# ML estimates for possibly hypothetical materials (not calculations)

When the Ni(001)–YAlO3(001) interface is calculated with ML-r2SCAN+rVV10 with HSE06 band edges, the electron barrier height is 3.5 eV.